Surrogate-model predictions for materials that may not exist (not calculations).

We ran ML-r2SCAN on a learned potential's paths on migration of the N vacancy in C6H20N2O8P2 in P2_1/c (ion charge: 2, path: the easiest) and found that its diffusion barrier is 1.40 eV.
We ran an ML model of a learned potential on amorphous Se0.48As0.25Si0.14Ge0.1Te0.03 and found that its mass density (ρ) is 3.86 g/cm³.
When the Sr0.5Pb0.5HfO3/Ba0.5Ca0.5SnO3 interface, (001) orientation, at the in-plane lattice constant of BaHf0.75Ge0.25O3 is calculated with an ML model of a dielectric-dependent hybrid+SOC (remark: this method failed a lab check), the valence band lineup (Sr0.5Pb0.5HfO3 measured from Ba0.5Ca0.5SnO3) is 1.38 eV.
When a ZrFeIrGa(110) slab in P4/mmm is calculated with ML-RPBE, the adsorption energy of atomic hydrogen at the GGA-RPBE level is -0.68 eV.
When an amorphous SiO2–HfO2 dielectric stack incorporating a layer of Lu–Te–O with cation fractions of 75% Lu and 25% Te is calculated with ML-r2SCAN meta-GGA (remark: a learned potential made the glass; this method failed a lab check; the HfO2 is largely crystalline), the ΔVt is -0.321 V.
We ran ML-r2SCAN meta-GGA on CrCoSi in Pnma and found that its resistivity ρ at 300 K is 102 micro-ohm cm.
We ran ML-r2SCAN meta-GGA on Y3Ag2Ge2 in Immm and found that its plasma frequency is 2.65 eV.
We ran ML-HSE06+SOC on the ZnMgSe (Zn fraction 0.75)/GaAs interface, (110) orientation, at the in-plane lattice constant of Al0.25Ga0.75As (remark: this method failed a lab check) and found that its conduction band lineup (GaAs measured from Zn0.75Mg0.25Se) is -0.12 eV.